Values estimated by a neural network for possibly hypothetical materials (not simulated directly):

Q: What does ML-r2SCAN+rVV10 give for PbN2Br2(102) in No. 12?
A: The ionisation energy is 6.59 eV.

Task: estimate the ML-r2SCAN+U result for the (0001) calcium manganite surface in R$\bar{3}$, rhombohedral.
Answer: ionisation energy 3.84 eV

Q: What does ML-r2SCAN meta-GGA give for the (100) SnTa$_{2}$O$_{6}$ surface in I$\bar{4}$2d, tetragonal?
A: The ionisation energy is 5.93 eV.

Q: What does ML-r2SCAN meta-GGA give for the (02-21) surface of Ba2SrMgZn2P4 in P-3m1?
A: The ionisation energy is 3.31 eV.

Task: estimate the ML-r2SCAN meta-GGA result for the (001) surface of Ba2NiO3 in Fddd.
Answer: ionisation energy 2.62 eV

Q: What does ML-r2SCAN meta-GGA give for the (10$\bar{1}$0) KNbTeO$_{6}$ surface in P$\bar{3}$1c, trigonal?
A: The ionisation energy is 6.55 eV.

Q: What does ML-r2SCAN+rVV10 give for the (101) Ca$_{3}$Mg$_{9}$Sn$_{3}$As$_{8}$P$_{2}$ surface in Pnma, orthorhombic?
A: The ionisation energy is 3.84 eV.

Task: estimate the ML-r2SCAN meta-GGA result for the (01$\bar{1}$4) PbW$_{2}$O$_{8}$ surface in P$\bar{3}$m1, trigonal.
Answer: ionisation energy 8.65 eV

Q: What does ML-r2SCAN meta-GGA give for the (111) Rb$_{2}$NaIrF$_{6}$ surface in Fm$\bar{3}$m, cubic?
A: The ionisation energy is 3.29 eV.

Task: estimate the ML-r2SCAN meta-GGA result for the (11$\bar{2}$3) PrCs$_{3}$O$_{3}$ surface in R$\bar{3}$, rhombohedral (remark: 4f levels left out).
Answer: ionisation energy 2.00 eV

Q: What does ML-r2SCAN+rVV10 give for the (11$\bar{2}$0) BaCoO$_{2}$ surface in P3m1, trigonal?
A: The ionisation energy is 2.84 eV.

Q: What does ML-r2SCAN meta-GGA give for the (10$\bar{1}$1) Fe$_{2}$H$_{3}$F$_{3}$ surface in R32, rhombohedral?
A: The ionisation energy is 5.07 eV.